Machine-learning estimates, not calculations

surrogate r2SCAN+rVV10 gives PtCoO2(01-12)/copper zinc germanium selenide (101) (remark: this method failed a lab check: work of separation) a separation work of 1.3 J/m2.

surrogate r2SCAN+rVV10 predicts that dimolybdenum carbide (101)/molybdenum(110) has a separation work of 4.8 J/m2.

surrogate r2SCAN+rVV10 predicts that P-6m2 WC(11-20) on Fd-3m YNi2(111) has a separation work of 4 J/m2.

surrogate r2SCAN+rVV10 predicts that ScRh3(111)/MgPSe3(0001) (remark: this method failed a lab check: work of separation) has a separation work of 1.8 J/m2.

surrogate r2SCAN+rVV10 gives LiZn(110)/gallium(II) sulfide (0001) (remark: this method failed a lab check: work of separation) a separation work of 0.5 J/m2.

surrogate r2SCAN+rVV10 gives yttrium dodecaboride (110)/ditungsten boride (101) a separation work of 4.9 J/m2.

surrogate r2SCAN+rVV10 gives aluminum arsenide (111)A/RbLuSe2(0001) a separation work of 0.3 J/m2.

surrogate r2SCAN+rVV10 gives scandium trialuminide (110)/Mo3Te4(01-12) a separation work of 1.3 J/m2.